Approximate values: calculated results with some random noise added.

For the Em along [0 0 1] for Ag migration by the interstitial mechanism in Si2N2O (Cmc21, orthorhombic, charge +1), the approximate r2SCAN value is about 0.8 eV.
At the approximate r2SCAN level, the Em along [0 1 0] for V_Al-mediated Sn_Al diffusion in θ-alumina (q = -2) (remark: The r2SCAN search in the smaller supercell gave a path whose top lies 0.3 eV above this path's highest saddle in that same cell) is 2.77 eV.
Going by approximate r2SCAN, the Em in the (0 0 1) plane for Ge_i migration in wurtzite aluminum nitride (q = 0) should be about 0.58 eV.
Estimated Em in the (0 0 1) plane for P_i migration in wurtzite gallium nitride (q = -1) (remark: In r2SCAN a form with the displaced host atom further from the guest, or the host further rearranged, lies up to 0.5 eV below the lowest compact form) (approximate HSE06): about 1.7 eV.
Evaluating the 3D migration energy barrier Em for V_O-mediated F_O diffusion in rutile germanium dioxide (q = +1) with approximate HSE06 gives 4.0 eV.
